Within ML-r2SCAN+rVV10 with HSE06 band edges, InTaO$_{4}$ (010) with an Al$_{3}$Sc (111) overlayer is found to have a φ$_{Bn}$ of 1.17 eV.
the (11$\bar{1}$) NaUI$_{4}$ surface (space group C2/m) (from the bulk band edges) was studied in ML-HSE06, where its valence band maximum below the vacuum level equals 5.35 eV.